# Predictions of a model fitted to DFT for known or invented materials

At the ML-r2SCANh level, lanthanum scandium sulfide (LaScS₃) [#11] (remark: without LO-TO splitting) shows an ω_max(Γ) of 372 cm⁻¹.